# Machine-learning estimates (not simulated directly)

With ML-r2SCAN+rVV10 with HSE06 band edges, we obtain for CoAl(110) deposited on LaInO₃(001) a φBn of 1.26 eV.
With ML-r2SCAN+rVV10 with HSE06 band edges, we obtain for Nb(110) on LiF(001) (rock salt structure) a φBn of 5.07 eV.
With ML-r2SCAN+rVV10 with HSE06 band edges, we obtain for Ir(001) deposited on MgWO₄(010) a φBn of 1.10 eV.
Calculations on Hf(0001) deposited on Si₂N₂O(110) with ML-r2SCAN+rVV10 with HSE06 band edges yield a φBn of 3.35 eV.
With ML-r2SCAN+rVV10 with HSE06 band edges, we obtain for Bi(0001) deposited on Sr-terminated SrHfO₃(010) a φBn of 3.57 eV.
Calculations on Pb(111) deposited on diamond-structured C(111) with ML-r2SCAN+rVV10 with HSE06 band edges yield a φBn of 3.77 eV.
Calculations on Ga(010) deposited on TeO₂(100) with ML-r2SCAN+rVV10 with HSE06 band edges yield a φBn of 1.70 eV.
Calculations on Cu(111) deposited on YF₃(001) with ML-r2SCAN+rVV10 with HSE06 band edges yield a φBn of 4.50 eV.
With ML-r2SCAN+rVV10 with HSE06 band edges, we obtain for TiN(001) deposited on LiCl(110) a φBn of 2.65 eV.
With ML-r2SCAN+rVV10 with HSE06 band edges, we obtain for Sn(100) deposited on Hf-terminated SrHfO₃(101) a φBn of 2.40 eV.
With ML-r2SCAN+rVV10 with HSE06 band edges, we obtain for Cu₃Au(111) deposited on tetragonal zirconia-structured HfO₂(001) a φBn of 1.81 eV.
With ML-r2SCAN+rVV10 with HSE06 band edges, we obtain for Pt(111) deposited on BiOCl(001) a φBn of 0.59 eV.